A fitted model's guesses:

We ran ML-r²SCAN+rVV10 on GaCa₂SbSe₅ [Cmc2₁] and found that its m_h is 0.59 m₀.

When MnCo₃Li₃O₈ [R3̄m] is calculated with ML-r²SCAN+U, the m_h is 4.4 m₀.

When CsNbO2F2 [I4/mcm] is calculated with ML-r2SCAN meta-GGA, the m_h is 1.71 m₀.

We ran ML-r²SCAN+rVV10 on PdH6C4O4 [P-1] and found that its m_h is 4.9 m₀.

When Ge₈Te₄SeO₃ [P312] is calculated with ML-HSE06 with spin-orbit coupling where it matters, averaged at 300 K, over all directions, the average effective mass of holes with the HSE06 hybrid functional is 0.229 m₀.

We ran ML-r²SCAN+rVV10 on Ge15H30O4 [P63/m] and found that its m_h is 4.4 m₀.

We ran ML-r2SCAN meta-GGA on Fe₂Zn₂U₂Rb₇O₁₆ [P2₁] and found that its m_h is 9.1 m₀.

When FeHfCuO₄ [P4₁22] is calculated with ML-r²SCAN+U, the m_h is 9.1 m₀.

When AlGaK₂Te₄ [I4̄] is calculated with ML-r²SCAN+rVV10, the m_h is 0.62 m₀.

We ran ML-r2SCAN meta-GGA on TaBiO₄ [Pnc2] and found that its m_h is 1.67 m₀.

We ran ML-r²SCAN+U on MnSb₄O₆Cl₂ [P2₁2₁2₁] and found that its m_h is 15.7 m₀.

We ran ML-r2SCAN meta-GGA on Mg₁₂H₁₅Br₂F₇ [C2] and found that its m_h is 2.95 m₀.